Rough figures, taken from calculations and perturbed at random

At the approximate hybrid DFT (HSE06) level, O<sub>i</sub> in monoclinic hafnium oxide shows a (0/2-) CTL above the VBM of 3.14 eV.